# Approximate values from a learned model for materials that may not exist (not calculations)

Hf<sub>29</sub>Sc<sub>2</sub>B<sub>3</sub>C<sub>9</sub>N<sub>20</sub> in R3m
functional: ML-r2SCAN meta-GGA
shear modulus: 191 GPa

Fe<sub>7</sub>Co<sub>8</sub>Al<sub>8</sub> in F-43m
functional: ML-r2SCAN meta-GGA
shear modulus: 86 GPa